Machine-learning estimates, not calculations

[ML-estimated HSE06] 4H-SiC in P63mc, carbon vacancy paired with interstitial cobalt (remark: shallow levels aren't counted): +3/+2 ionization level above the VBM = 0.38 eV
[ML-predicted HSE06] alpha-Al2O3 in R-3c, titanium replacing an aluminum atom next to a copper atom at an interstitial site (remark: shallow levels aren't counted): +3/+2 level relative to the VBM = 2.1 eV